{"compound": "amorphous HfO2 on GaAs", "method": "ML-r²SCAN with hybrid band edges, after melting in r²SCAN", "remark": "this method failed a lab check", "conduction-edge offset (HfO2 relative to GaAs) [eV]": 2.07}
{"compound": "Si0.6Sn0.4O1.71N0.19/GaN interface", "method": "ML-r²SCAN with hybrid band edges", "remark": "a learned potential made the glass; this method failed a lab check", "conduction-edge offset (Si0.6Sn0.4O1.71N0.19 relative to GaN) [eV]": 0.91}
{"compound": "B0.5La0.5O0.91N0.39/GaN interface", "method": "ML-r²SCAN with hybrid band edges", "remark": "a learned potential made the glass; this method failed a lab check", "conduction-edge offset (B0.5La0.5O0.91N0.39 relative to GaN) [eV]": 1.93}
{"compound": "Er0.7Tb0.3O1.5/GaN interface", "method": "ML-r²SCAN with hybrid band edges", "remark": "a learned potential made the glass; this method failed a lab check; 4f levels left out", "conduction-edge offset (Er0.7Tb0.3O1.5 relative to GaN) [eV]": 1.27}
{"compound": "ZrxHf1−xO2 (x = 0.6)/Ge interface", "method": "ML-r²SCAN with hybrid band edges", "remark": "a learned potential made the glass; this method failed a lab check", "conduction-edge offset (Zr0.6Hf0.4O2 relative to Ge) [eV]": 2.30}
{"compound": "Hf0.8Nb0.2O1.8N0.2/4H-SiC interface", "method": "ML-r²SCAN with hybrid band edges", "remark": "a learned potential made the glass; this method failed a lab check", "conduction-edge offset (Hf0.8Nb0.2O1.8N0.2 relative to 4H-SiC) [eV]": 0.05}
{"compound": "Zr0.9B0.1O1.95/InGaAs2 interface", "method": "ML-r²SCAN with hybrid band edges", "remark": "a learned potential made the glass; this method failed a lab check", "conduction-edge offset (Zr0.9B0.1O1.95 relative to InGaAs2) [eV]": 2.40}
{"compound": "La0.8Mg0.2O1.4/4H-SiC interface", "method": "ML-r²SCAN with hybrid band edges", "remark": "a learned potential made the glass; this method failed a lab check", "conduction-edge offset (La0.8Mg0.2O1.4 relative to 4H-SiC) [eV]": 0.18}
{"compound": "Be0.8La0.2O1.03Br0.11/GaN interface", "method": "ML-r²SCAN with hybrid band edges", "remark": "a learned potential made the glass; this method failed a lab check", "conduction-edge offset (Be0.8La0.2O1.03Br0.11 relative to GaN) [eV]": 2.30}
{"compound": "Sn0.7Nb0.3O2.15/GaN interface", "method": "ML-r²SCAN with hybrid band edges", "remark": "a learned potential made the glass; this method failed a lab check", "conduction-edge offset (Sn0.7Nb0.3O2.15 relative to GaN) [eV]": -0.26}
{"compound": "Dy0.8Al0.2O1.5/4H-SiC interface", "method": "ML-r²SCAN with hybrid band edges", "remark": "a learned potential made the glass; this method failed a lab check; 4f levels left out", "conduction-edge offset (Dy0.8Al0.2O1.5 relative to 4H-SiC) [eV]": 0.20}
{"compound": "TaTmO4/ML MoS2 interface", "method": "ML-r²SCAN with hybrid band edges", "remark": "a learned potential made the glass; this method failed a lab check; 4f levels left out", "conduction-edge offset (TaTmO4 relative to MoS2) [eV]": 2.13}
{"compound": "Si2La2O7/GaN interface", "method": "ML-r²SCAN with hybrid band edges", "remark": "a learned potential made the glass; this method failed a lab check", "conduction-edge offset (Si2La2O7 relative to GaN) [eV]": 2.82}
{"compound": "Al0.6Y0.4O0.91N0.39/GaSb interface", "method": "ML-r²SCAN with hybrid band edges", "remark": "a learned potential made the glass; this method failed a lab check", "conduction-edge offset (Al0.6Y0.4O0.91N0.39 relative to GaSb) [eV]": 1.92}
{"compound": "P2Ti2O9/Si3Ge interface", "method": "ML-r²SCAN with hybrid band edges", "remark": "a learned potential made the glass; this method failed a lab check", "conduction-edge offset (P2Ti2O9 relative to Si3Ge) [eV]": 0.99}
{"compound": "Ta0.6Mg0.4O1.9/ML WSe2 interface", "method": "ML-r²SCAN with hybrid band edges", "remark": "a learned potential made the glass; this method failed a lab check", "conduction-edge offset (Ta0.6Mg0.4O1.9 relative to WSe2) [eV]": 1.15}